Estimates, from a fitted model

Table. ML-estimated lattice constant c [Å].
RbBaFeF6 (P-31c) 10.1
MnCuTeO (P4/nmm) 11.4
Tl(AuS)2 (I4/mmm) 11.1
RbYBr3 (P6_3/mmc) 10.6
Mo0.768Ti0.032B1.7C0.3 (P6/mmm) 7.9
Sc6ReO12 (R-3) 9.0
Dy2Cu2Mg (P4/mbm) 4.07
LuCdAgP2 (P-3m1) 7.4